Estimates from a network trained on simulations for possibly hypothetical materials (not simulated directly):

formula	symmetry	theory	cohesive energy Ec including the spin-orbit interaction [eV per atom]
BaRhPtSn2	P4/nmm, no. 129	ML-DFT (r2SCAN)	4.45
Ba6RhZn	Cmcm	ML-r2SCAN+rVV10	2.68
Ag2PdSnS4	I-42m, no. 121	ML-DFT (r2SCAN)	3.35
Y5PGe5	C2/m	ML-r2SCAN+rVV10	5.18
La3Mn3Ga4P2Rh3	P1, no. 1	ML-DFT (r2SCAN)	4.49
IrSnSe	P2_1, no. 4	ML-DFT (r2SCAN)	4.41
Y5PdAu4	P4/mmm	ML-DFT (r2SCAN)	4.82
Ba3Ag2IrIn3	Amm2, no. 38	ML-DFT (r2SCAN)	3.15